| compound | space group | system | functional | activation energy for migration [eV] |
|---|---|---|---|---|
| WGa2 | P63/mmc | Ga migration by the vacancy mechanism, path: the easiest | ML-r²SCAN on a learned potential's paths | 0.58 |
| AlBe<sub>4</sub>AsSe<sub>4</sub> | I-4 | Se vacancy diffusion, ion charge: -2, path: the easiest | ML-r²SCAN on a learned potential's paths | 2.29 |
| TiCd<sub>2</sub>O<sub>4</sub> | P4<sub>1</sub>22 | O vacancy diffusion, ion charge: -2, path: the easiest | ML-r²SCAN on a learned potential's paths | 0.65 |
| Cu2GaS3 | Imm2 | Cu migration by the vacancy mechanism, charge: 3, path: the easiest | ML-r²SCAN+rVV10 on a learned potential's paths | 0.84 |
| Sc<sub>3</sub>Hf<sub>10</sub>AsN<sub>9</sub> | Cmcm | N vacancy diffusion, path: the easiest | ML-r²SCAN on a learned potential's paths | 3.26 |
| LaNaFr<sub>2</sub>Cl<sub>6</sub> | Fm-3m | Fr vacancy diffusion, ion charge: 1, path: the easiest | ML-HSE06 on a learned potential's paths | 1.18 |
| CaSb<sub>2</sub>O<sub>6</sub> | C2/m | Ca vacancy diffusion, ion charge: 2, path: the easiest | ML-r²SCAN on a learned potential's paths | 2.16 |
| Rh<sub>12</sub>Mo<sub>15</sub>Nb<sub>5</sub> | P4/mmm | Mo vacancy diffusion, path: the easiest | ML-r²SCAN on a learned potential's paths | 1.77 |
| RbLiTe | P4/nmm | Li migration by the vacancy mechanism, charge: 1, path: the easiest | ML-r²SCAN+rVV10 on a learned potential's paths | 0.63 |
| Ba2Si3O8 | P21/c | Si migration by the vacancy mechanism, charge: 2, path: the easiest | ML-r²SCAN+rVV10 on a learned potential's paths | 1.75 |
| Bi<sub>3</sub>LaS<sub>8</sub> | Cm | Bi vacancy diffusion, ion charge: 1, path: the easiest | ML-r²SCAN on a learned potential's paths | 1.20 |
| YSbSe<sub>4</sub> | Pnma | Se vacancy diffusion, ion charge: -2, path: the easiest | ML-HSE06 on a learned potential's paths | 0.77 |
| Ca<sub>2</sub>Ge<sub>3</sub> | Cmcm | Ge vacancy diffusion, path: the easiest | ML-r²SCAN on a learned potential's paths | 0.53 |
| Au<sub>2</sub>Ga | P6/mmm | Au vacancy diffusion, path: the easiest | ML-r²SCAN on a learned potential's paths | 0.37 |
| Ag<sub>4</sub>Ga<sub>12</sub>Te<sub>15</sub>O<sub>5</sub> | P2<sub>1</sub>3 | Ga vacancy diffusion, ion charge: 2, path: the easiest | ML-HSE06 on a learned potential's paths | 1.06 |
| IrFe<sub>6</sub>O<sub>12</sub> | R-3 | O vacancy diffusion, ion charge: -2, path: the easiest | ML-r²SCAN on a learned potential's paths | 1.02 |
| Bi<sub>2</sub>HgO<sub>4</sub> | C2/m | Hg vacancy diffusion, ion charge: 2, path: the easiest | ML-HSE06 on a learned potential's paths | 0.98 |
| NpAc<sub>2</sub>Cs<sub>2</sub>S<sub>6</sub> | C2/m | migration of the S interstitial, path: the easiest | ML-r²SCAN+rVV10 on a learned potential's paths | 0.94 |
| Cs2NaCoBr6 | Immm | Br migration by the vacancy mechanism, charge: -1, path: the easiest | ML-r²SCAN+U+rVV10 on a learned potential's paths | 0.66 |
| Li2GeS3 | P21/c | Li migration by the vacancy mechanism, charge: 1, path: the easiest | ML-r²SCAN on a learned potential's paths | 0.40 |
| TlBF4 | Pnma | Tl migration by the vacancy mechanism, charge: 1, path: the easiest | ML-r²SCAN on a learned potential's paths | 0.38 |
| Mg<sub>3</sub>CdS<sub>4</sub> | R3m | Cd vacancy diffusion, ion charge: 2, path: the easiest | ML-r²SCAN on a learned potential's paths | 0.96 |
| Sb2O5 | C2/m | O migration by the vacancy mechanism, charge: -2, path: the easiest | ML-r²SCAN on a learned potential's paths | 1.01 |
| ZnPd4 | Im-3m | Pd migration by the interstitial mechanism, path: the easiest | ML-r²SCAN on a learned potential's paths | 0.34 |